Surrogate-model predictions for possibly hypothetical materials.

With ML-r2SCAN with HSE06 band edges, we obtain for substitutional Cl on the O site in AlGaO₃ [R32] (remark: further charges may be stable) a transition level ε(+/0) measured from the VBM of 5.8 eV.